Rough figures, taken from calculations and perturbed at random.

Within the approximate r2SCAN meta-GGA approximation, the free energy of grain boundary segregation for Ge in Ir at 600 K takes the value -1.2 eV.
Next is Zn in Ir at 900 K, where approximate r2SCAN meta-GGA puts the free energy of grain boundary segregation at about -0.07 eV.
The predicted free energy of grain boundary segregation for the Pd(Te) alloy at 700 K, using approximate r2SCAN meta-GGA, is about -0.5 eV.
According to approximate r2SCAN meta-GGA, the free energy of grain boundary segregation for Os in Mo at 400 K equals about -0.94 eV.
If approximate r2SCAN meta-GGA is used for the Ti(Cl) alloy at 800 K, the resulting free energy of grain boundary segregation is -0.32 eV.
Question: For N in hcp Co at 700 K, what is the free energy of grain boundary segregation in approximate r2SCAN meta-GGA? Answer: -0.48 eV.
